Surrogate-model predictions for known or invented materials (not first-principles results):

Formula, Space group, Functional, G-modulus [GPa]
MgIr2Ge2, I4/mmm, ML-DFT-r2SCAN, 48.5